Surrogate-model predictions

monoclinic HfO2 [P21/c], Cu on Hf's site next to a vacancy of Hf by estimated HSE06 => binding energy for neutral defects (> 0 is attractive) 1.24 eV